These calculated values have been blurred a little, so none is exact.

We report the approximate r2SCAN+rVV10 with HSE06 band edges valence band offset ΔEv (positive if lower in BiITe) for BiITe on GaS (remark: this method failed a lab check: barrier for holes) as about -1.53 eV.
The approximate r2SCAN+rVV10 with HSE06 band edges value of the conduction band offset ΔEc (positive if lower in PtSTe) for a bilayer with WSTe on top of PtSTe is about 0.5 eV.
Approximate r2SCAN (Ansatz, on a learned potential's structure, mesh ang: 32) predicts the average segregation energy per defect for a Σ3(112) grain boundary in Cu with O at interstitial site 1 to be about -0.7 eV.
According to approximate r2SCAN+rVV10 with HSE06 band edges, the valence band offset ΔEv (positive if lower in BiOI) for a bilayer with BiOI on top of HfS₂ (remark: this method failed a lab check: barrier for holes) equals about -0.74 eV.
Here the binding energy (neutral pair from neutral constituents, > 0 is attractive) for the Sn_{Ge}-Liᵢ complex in diamond-cubic germanium is given by approximate HSE06 as about 0.3 eV.
Note on diffusion of interstitial oxygen in 4H-carborundum (#186, doubly negative): upper limit on E_mig for 3D diffusion with approximate r2SCAN is about 3.0 eV.
Estimated segregation energy relative to the bulk for the C-on-Si substitution with 4 Ti and 4 Si neighbours in the film of the a-Ti₀.₅₀Si₀.₅₀-on-Si contact (site 2, sample 3) (approximate r2SCAN (Ansatz, unrelaxed)): -0.01 eV.
Property: binding energy (Y_{Al}⁰ + Zr_{Al}⁺ → (Y_{Al}-Zr_{Al})⁺, > 0 is attractive); system: the Y_{Al}-Zr_{Al} complex in 2H-aluminium nitride; approximate PBE0 value: about -0.35 eV.
Using approximate r2SCAN+rVV10 with HSE06 band edges, we find that the valence band offset ΔEv (positive if lower in CaMg₂As₂) for a monoclinic HfO₂(10-1)/CaMg₂As₂(10-11) stack is about -3.17 eV.
Question: For Os solute in Mo at 400 K, what is the free energy of grain boundary segregation in approximate r2SCAN? Answer: about -0.88 eV.
What does approximate r2SCAN give for the impurity-vacancy binding energy (positive for attraction) of diffusion of rhodium-site copper via rhodium vacancies in fcc metallic rhodium (#225)? about 0.0 eV.
In the approximate HSE06 description of diffusion of interstitial silicon in rutile germanium oxide (#136, net charge +4), the migration energy along [0 0 1] is about 0.46 eV.
Turning to the F_{O}-V_{In} complex in cubic indium sesquioxide, the approximate r2SCAN metastable (-/2-) double acceptor level above the valence band amounts to 1.04 eV.
The approximate HSE06 data give the migration barrier in all three dimensions for Be migration by the interstitial mechanism in Ge (Fd-3m, diamond-cubic, charge +2) as 0.0 eV.
Result for diffusion of interstitial tantalum in wurtzite beryllia (#186, net charge +5) (remark: r2SCAN's barrier changed by +0.32 eV from the smaller supercell to the larger, so it may not be converged in the cell's size; In r2SCAN another form that isn't compact lies up to 0.2 eV below the one that the barrier counts from), approximate r2SCAN level, upper limit on E_mig for 3D diffusion: about 2.40 eV.
For reference, the approximate r2SCAN binding energy (N_{O}⁻ + N_{O}⁻ → (N_{O}-N_{O})²⁻, > 0 is attractive) for N on O's site next to N on O's site in beta-Ga2O3 (C2/m) is about -0.75 eV.
Within the approximate r2SCAN+rVV10 approximation, the work of separation for trigonal La₂O₃(01-11) on top of BaZnOS(011) takes the value about 1.17 J/m2.
The upper limit on E_mig for 3D diffusion obtained with approximate r2SCAN for diffusion of interstitial cobalt in rhombohedral yttrium oxide fluoride (#166, singly positive, unpaired electrons: 2) (remark: In r2SCAN the search met a form with two or more host atoms on other elements' sites, 1.6 eV under the path's top) is about 2.5 eV.
